Output of a DFT surrogate (not first-principles results)

We ran ML-HSE06 on monoclinic Bi3Ag15V2Se18S4 (Pm) and found that its estimated energy band gap is 0.44 eV. When rhombohedral Ni3Co8Pt5 (R-3m) is calculated with ML-r2SCAN, the incompressibility is 224 GPa. When amorphous silicon magnesium titanium oxide (Mg/(Si+Mg+Ti) = 0.19, Ti/(Si+Mg+Ti) = 0.04) is calculated with ML-r2SCAN (remark: a learned potential made the glass), the energy of formation (E_form) is -2.91 eV per atom. We ran ML-r2SCAN with HSE06's shift on a-Ti–Sb–S (33 at.% Ti, 24 at.% Sb and 43 at.% S) (remark: a learned potential made the glass; this method failed a lab check) and found that its estimated optical band gap Eg from the Tauc plot is 1.59 eV. We ran ML-LDA on the (100) surface of Sr7ScTe21S3 (Pm-3m) and found that its E_surf is 0.34 J/m^2. We ran ML-r2SCAN+rVV10 with HSE06 band edges on cubic TaIr3(110) on a cubic cadmium selenide (111)A substrate, lattice match 2 (remark: this method failed a lab check) and found that its barrier height ΦBn is 0.13 eV. When amorphous Te85Pb15 oxide is calculated with ML-r2SCAN+rVV10 (remark: a learned potential made the glass), the formation energy relative to the pure elements is -1.12 eV per atom. When a (110)-oriented surface of cubic gadolinium molybdate (Ia-3d) is calculated with ML-r2SCAN, the E_vac − E_VBM is 8.06 eV. We ran ML-r2SCAN on a-GeTaOx (Ge:Ta = 51:49) (remark: a learned potential made the glass) and found that its DC dielectric constant is 11.3. When the (001) surface of Ba8Pd2In3 (C2/m) is calculated with ML-r2SCAN, the E_surf is 0.34 J/m^2. When a (110)-oriented surface of orthorhombic Co2YSr3B12 (Pbam) is calculated with ML-r2SCAN, the work function φ is 3.00 eV. When Ge on Ga's site in InGaP2 (I-42d) is calculated with ML-HSE06 (remark: further charges may be stable), the acceptor ionization energy (0/-1) is 1.93 eV. We ran ML-r2SCAN on orthorhombic InZn2Si4 (Immm) and found that its Drude plasma energy ħΩ_p is 5.67 eV. When monoclinic Al2Y2BaS7 (Cm) is calculated with ML-r2SCAN+rVV10, the effective mass of electrons is 0.77 mₑ. We ran ML-r2SCAN on hexagonal Rh2YGe (P63/mmc) and found that its incompressibility is 153 GPa. When LiBi6Ga3Se14 (I4/mmm) is calculated with ML-r2SCAN, the incompressibility is 34.3 GPa.